ML-r2SCAN+rVV10 predicts that orthorhombic Rb2P3(011)/hexagonal InN(10-10) (remark: this method failed a lab check) has a W_sep of 0.77 J/m^2.
ML-HSE06 hybrid DFT predicts that LaYO3 (010) in Pnma, #62 (from the bulk band edges) has an ionization potential (IP) of 4.73 eV.
ML-r2SCAN with HSE06 band edges predicts that an AuCu3/ZnSe(110) stack (remark: this method failed a lab check) has an electron barrier height of 1.05 eV.
ML-r2SCAN+rVV10 gives NH4Sr(NH3)PO4 in P2_1/c, #14 an effective mass of a hole (m*_h) of 12.0 m0.
ML-r2SCAN, quasi-harmonic to first order predicts that Mn2GaB2 in P4/mbm, #127 has an average linear CTE at room temperature (r2SCAN) of 11.5 ppm/K.
ML-DFT (PBEsol) gives Pd2ZnAl2Si in I-42d, #122 a ΔE_f of -0.47 eV per atom.
ML-r2SCAN+rVV10 gives Ge3Sb4 in P2_1/m, #11 a ΔE_f of 0.09 eV per atom.
ML-r2SCAN with HSE06's shift predicts that amorphous Hf59Ba41 oxide (remark: a learned potential made the glass; this method failed a lab check) has a predicted E_g (Tauc) of 5.30 eV.
ML-r2SCAN meta-GGA predicts that Ga2B6As9P in Ccce, #68 has a shear modulus G of 74 GPa.
ML-r2SCAN meta-GGA gives CsKCeF6 (10-13) in P-31c, #163 (from the bulk band edges) an ionization potential (IP) of 8.20 eV.
ML-r2SCAN meta-GGA predicts that Pd2Al in P-62m, #189 has an incompressibility of 167 GPa.
ML-r2SCAN+U gives FrZnCoF6 in C222_1, #20 an average electron effective mass of 42 m0.
an ML model of a dielectric-dependent hybrid with spin–orbit coupling predicts that the junction between β-Al0.5In0.5GaO3 and β-Al0.75In0.25GaO3, coherently strained to (001)-oriented β-Al1.5In0.5O3 (remark: this method failed a lab check) has a VBO (β-Al0.5In0.5GaO3 relative to β-Al0.75In0.25GaO3) of 0.25 eV.
ML-r2SCAN meta-GGA predicts that Sr3LaPd4 in Amm2, #38 has an incompressibility of 47.3 GPa.
ML-DD-RSH-CAM gives a substitutional Si impurity at the P site (SiP) in α-CdP2 (remark: further charges may be stable) a transition level ε(+/0) measured from the VBM of 0.21 eV.
ML-r2SCAN meta-GGA predicts that the Cu–Hf exchange defect in Hf9Zn6Cu2Pd in P4_2/mmc, #131 (charge: 0) has a defect formation energy E_form of a closely spaced antisite pair of 0.89 eV.